Estimated by a model fitted to DFT

Nb<sub>3</sub>Se<sub>4</sub> (10-10)/Ta<sub>3</sub>Al<sub>2</sub>C (110) | ML-predicted r²SCAN+rVV10 | interfacial work of separation 2.36 J m⁻²
P6/mmm LaCu2(10-11) on P63/mmc Hf(10-11) | ML-predicted r²SCAN+rVV10 | interfacial work of separation 2.89 J m⁻²
TaAs (101)/B<sub>6</sub>P (01-12) | ML-predicted r²SCAN+rVV10 (remark: this method failed a lab check: work of separation) | interfacial work of separation 2.67 J m⁻²
Pm-3m ZrIr3(111) on P212121 ZnO2H2(010) | ML-predicted r²SCAN+rVV10 (remark: this method failed a lab check: work of separation) | interfacial work of separation 1.82 J m⁻²
Cu<sub>3</sub>Al (100)/SrSn (010) | ML-predicted r²SCAN+rVV10 | interfacial work of separation 1.36 J m⁻²
Ni<sub>2</sub>In<sub>3</sub> (01-11)/ZnTe (100) | ML-predicted r²SCAN+rVV10 (remark: this method failed a lab check: work of separation) | interfacial work of separation 1 J m⁻²
Sn (100) on top of CaMoO<sub>4</sub> (112) | ML-predicted r²SCAN+rVV10 (remark: this method failed a lab check: a work of adhesion's change between two substrates) | interfacial work of separation 0.4 J m⁻²
AgGaSe<sub>2</sub> (101)/hexagonal CdS (10-10) | ML-predicted r²SCAN+rVV10 | interfacial work of separation 0.44 J m⁻²
Pd<sub>3</sub>Sn (100)/InGaN<sub>2</sub> (100) [wurtzite (11-20)] | ML-predicted r²SCAN+rVV10 (remark: this method failed a lab check: work of separation) | interfacial work of separation 2.23 J m⁻²
Mo<sub>5</sub>Si<sub>3</sub> (101)/monoclinic MoO<sub>2</sub> (100) | ML-predicted r²SCAN+rVV10 | interfacial work of separation 2.47 J m⁻²
RuSb<sub>2</sub> (101)/CaO (100) | ML-predicted r²SCAN+rVV10 | interfacial work of separation 0.73 J m⁻²
I4/mcm Mo5Si3(100) on Fm-3m Ni(100) | ML-predicted r²SCAN+rVV10 | interfacial work of separation 5.1 J m⁻²
I41/amd Sn(110) on P63/mmc CaIn2P2(0001) | ML-predicted r²SCAN+rVV10 (remark: this method failed a lab check: work of separation) | interfacial work of separation 1.53 J m⁻²
Mo(110) on N-ended Ti3AlN(001) (antiperovskite structure) | ML-predicted r²SCAN+rVV10 (remark: this method has passed no lab check, and failed one on pairs that react) | interfacial work of separation 3.8 J m⁻²
FeCo (110)/CaB<sub>2</sub>O<sub>4</sub> (001) | ML-predicted r²SCAN+rVV10 (remark: this method failed a lab check: work of separation) | interfacial work of separation 0.8 J m⁻²
AlB2-type YSi<sub>2</sub> (10-10)/NaBr (100) | ML-predicted r²SCAN+rVV10 (remark: this method failed a lab check: work of separation) | interfacial work of separation 0.37 J m⁻²